Machine-learning estimates, not calculations

Formula	Symmetry	System	Functional	Remark	Transition level ε(2+/+) measured down from the CBM [eV]
monoclinic HfO2	P21/c	F on O's site next to Mo on Hf's site	estimated HSE06	shallow levels aren't counted	2.73